Estimates from a network trained on simulations for real and hypothetical materials (not first-principles results).

DySeS2 (space group C2/m), at 300 K; ML-r2SCAN; phonon thermal diffusivity D$_{ph}$: 2.21 mm²/s
ScIn$_7$O$_{12}$ (space group C2/c), T = 300 K; ML-r2SCAN; phonon thermal diffusivity D$_{ph}$: 3.92 mm²/s
In2SnS (space group I-42d), at 300 K; ML-r²SCAN+rVV10; phonon thermal diffusivity D$_{ph}$: 3.31 mm²/s
SrB$_2$C$_2$ (space group I4/mcm), T = 300 K; ML-r2SCAN; phonon thermal diffusivity D$_{ph}$: 17.9 mm²/s
CeTlTe$_2$ (space group R$\bar{3}$m), T = 300 K; ML-r²SCAN+rVV10; phonon thermal diffusivity D$_{ph}$: 1.12 mm²/s
Pt$_3$NiSrO$_8$ (space group R$\bar{3}$m), T = 300 K; ML-r²SCAN+U; phonon thermal diffusivity D$_{ph}$: 7.4 mm²/s
SnMnCs$_2$O$_4$ (space group Pmn2$_1$), T = 300 K; ML-r2SCAN; phonon thermal diffusivity D$_{ph}$: 0.68 mm²/s
La$_3$NS$_3$ (space group Pnma), T = 300 K; ML-r2SCAN; phonon thermal diffusivity D$_{ph}$: 1.36 mm²/s
La2Se5 (space group P21/m), at 300 K; ML-r²SCAN+rVV10; phonon thermal diffusivity D$_{ph}$: 1.15 mm²/s
Sr3HfSi2O9 (space group P-3m1), at 300 K; ML-r2SCAN; phonon thermal diffusivity D$_{ph}$: 2.74 mm²/s
SrBa$_2$Br$_4$F$_2$ (space group P2$_1$/c), T = 300 K; ML-r²SCAN+rVV10; phonon thermal diffusivity D$_{ph}$: 0.56 mm²/s
EuFeTeO6 (space group P-1), at 300 K; ML-r2SCAN; phonon thermal diffusivity D$_{ph}$: 2.19 mm²/s